## orthorhombic La3GeN4F [Pnma, #62]
ML-r²SCAN results
Debye temperature of the mean phonon frequency: 550 K

## rhombohedral Zr5Co6Rh9 [R-3m, #166]
ML-r²SCAN results
Debye temperature of the mean phonon frequency: 313 K

## trigonal Mg2In2Te5 [P-3m1, #164]
ML-r²SCAN+rVV10 results
Debye temperature of the mean phonon frequency: 224 K

## CoAs2O4 [P42/m]
ML-r²SCAN+U results
Debye temperature of the mean phonon frequency: 659 K

## monoclinic SrY3Si4 [P21/m, #11]
ML-r²SCAN results
Debye temperature of the mean phonon frequency: 381 K

## triclinic Mn2FeGaO6 [P1, #1]
ML-r²SCAN+U results
Debye temperature of the mean phonon frequency: 698 K

## orthorhombic In2PbO4Se [Pbcm, #57]
ML-r²SCAN results
Debye temperature of the mean phonon frequency: 516 K

## trigonal Cd2SnSF14 [P-31m, #162]
ML-r²SCAN results
Debye temperature of the mean phonon frequency: 604 K

## tetragonal PbAcO2Br [I4mm, #107]
ML-r²SCAN+rVV10 results
Debye temperature of the mean phonon frequency: 374 K

## orthorhombic Hf2TiP2Pd2O13 [Cmc21, #36]
ML-r²SCAN results
Debye temperature of the mean phonon frequency: 821 K

## rhombohedral Ca4HfO6 [R-3c, #167]
ML-r²SCAN results
Debye temperature of the mean phonon frequency: 571 K

## tetragonal SrMgMo2O8 [I-4m2, #119]
ML-r²SCAN results
Debye temperature of the mean phonon frequency: 701 K

## orthorhombic La2CuPdF7 [Immm, #71]
ML-r²SCAN+rVV10 results
Debye temperature of the mean phonon frequency: 401 K

## orthorhombic ScGaO3 [Pbcn, #60]
ML-r²SCAN results
Debye temperature of the mean phonon frequency: 728 K

## tetragonal BaNiSbF [P4/nmm, #129]
ML-r²SCAN results
Debye temperature of the mean phonon frequency: 269 K

## tetragonal ScIn2GaAg4Se8 [I-4, #82]
ML-r²SCAN results
Debye temperature of the mean phonon frequency: 245 K